Properties predicted by machine learning for materials that may not exist:

ML-r²SCAN+rVV10 run on Ba2CuCl5 in No. 2, (110) surface plane finished: E_vac − E_VBM = 5.20 eV